Estimates for ideal, clean interfaces

Within estimated r²SCAN+rVV10, Hf2Ge (101) [I4/mcm] grown on CaMg2As2 (10-11) [P-3m1] (remark: this method failed a lab check: work of separation) is found to have a work of interfacial separation of 1.4 J/m2.
Within estimated r²SCAN+rVV10, SrAg5 (0001) [P6/mmm] grown on NiB (111) [Cmcm] is found to have a work of interfacial separation of 2.3 J/m2.